These calculated values have been blurred a little, so none is exact

Calculations on fluorine substituting for oxygen paired with an oxygen vacancy in α-Al2O3 (R-3c) with approximate HSE06 yield an energy of the +2/+1 transition above the valence band top of 3.52 eV.